amorphous Hf64Mo36 oxide; ML-r2SCAN+rVV10 (remark: a learned potential made the glass); E_form: -3.14 eV/atom
Ga₂Ag₂SeS₃ (C2, monoclinic), v_Se center; ML-DD-RSH-CAM (remark: further charges may be stable); ε(0/1-) − Ev: 1.92 eV
Bi₂Pt₃Te₂(101̄) slab (C2/m, monoclinic); ML-r2SCAN meta-GGA; work function: 4.32 eV
SrZrP₂O₈ (P1̄, triclinic), Li_Sr center; ML-r2SCAN with HSE06 band edges (remark: further charges may be stable); ε(0/1-) − Ev: 1.63 eV
TiSiOF₆ (P3, trigonal); ML-r2SCAN+rVV10; formation energy from the elements: -3.49 eV/atom
BiOF (P4/nmm), interstitial Bi; ML-HSE06 hybrid DFT (remark: further charges may be stable); ε(0/1-) − Ev: 3.57 eV
Ag3BTe3 (Pnma), Ag vacancy; ML-HSE06 hybrid DFT (remark: further charges may be stable); ε(0/1-) − Ev: 0.03 eV
Cd8Sb (R-3); ML-r2SCAN meta-GGA; bulk modulus: 47.3 GPa
CuPd(110) coating on quartz-type GeO₂(0001); ML-r2SCAN+rVV10 (remark: this method failed a lab check); W_sep: 0.47 J m⁻²
ZrNi on a Si(001) substrate, with Mg segregation; ML-r2SCAN meta-GGA; energy per unit interface area: -0.10 J m⁻²
BeSrGe(101̄3) slab (P6₃/mmc, hexagonal); ML-r2SCAN+D4; work function: 2.94 eV
NiB on an InGaP₂(001) substrate; ML-r2SCAN meta-GGA; energy per unit interface area: 0.84 J m⁻²